Please note that all values here are machine-learned estimates of the indicated method's results, not actual calculations or measurements. Some random noise has been added.

Surrogate r2SCAN segregation energy (dopant energy at the best interface site minus that inside the semiconductor) for the a-Sc₀.₉Al₀.₁O₁.₅/Si(100) interface with the cobalt interstitial (remark: an idealized interface; a learned potential made the glass): -0.5 eV.
What does surrogate r2SCAN give for the best-site segregation energy (interface minus semiconductor interior) of arsenic at a site normally held by Si where WGe₂ meets Si(100) (remark: an idealized interface)? -0.3 eV.
At the surrogate r2SCAN level, the dopant segregation energy for the ZrGe₂ (C49)/SiGe(110) interface with the oxygen interstitial (remark: an idealized interface) is -1.2 eV.
For a system consisting of substitutional phosphorus on the Si site in the interfacial region of Zr₃In (relaxed from COD 1539279)/Si(100) (remark: an idealized interface), the surrogate r2SCAN dopant segregation energy (positive if the dopant prefers the semiconductor interior to every interface site) is -1.2 eV.
The segregation energy that surrogate r2SCAN assigns to one zinc atom in an interstitial position placed at the RhGa-on-Si(111) interface (remark: an idealized interface) is -2.4 eV.
Surrogate r2SCAN best-site segregation energy (interface minus semiconductor interior) for tellurium on the Si sublattice sitting between the PtGe film and the Si(111) surface (remark: an idealized interface): about -1.64 eV.
Result for an extra hydrogen atom between lattice sites where HfSi₂ meets Ge(100) (remark: an idealized interface), surrogate r2SCAN level, segregation energy: -1.8 eV.
With surrogate r2SCAN, the segregation energy (final minus initial energy as the dopant leaves the semiconductor interior for the best interface site) for the Na_i defect at an interface site in the Ta₂Co/Si(111) stack (remark: an idealized interface) is -2.5 eV.
According to surrogate r2SCAN, the interfacial segregation energy for a single phosphorus atom replacing Ge at the interface of Ge(110) with an overlayer of Li (bcc) (remark: an idealized interface) equals about -1.0 eV.
Next is the fluorine interstitial located at the Si(100)/V₂H boundary (remark: an idealized interface), where surrogate r2SCAN puts the segregation energy (final minus initial energy as the dopant leaves the semiconductor interior for the best interface site) at -1.6 eV.
If surrogate r2SCAN is used for the Re/SiGe(110) heterointerface hosting a single hydrogen interstitial (remark: an idealized interface), the resulting segregation energy (best interface site versus semiconductor bulk, negative values favour pile-up) is about -1.11 eV.
According to surrogate r2SCAN, the solute segregation energy (energy with the dopant at its preferred interface site less that with it in the semiconductor) for an interstitial sodium atom at the Si(100) face beneath a layer of NiSb (NiAs type) (remark: an idealized interface) equals -2.06 eV.
The surrogate r2SCAN number for the interface segregation energy of the HfH₂/Si(111) interface with boron occupying one Si site (remark: an idealized interface) is about -0.9 eV.
Within surrogate r2SCAN, the bulk-to-interface segregation energy for nickel at an interstitial site at the plane of contact between a-Y₀.₆B₀.₄O₁.₅ and Si(100) (remark: an idealized interface; a learned potential made the glass) comes to 0.3 eV.
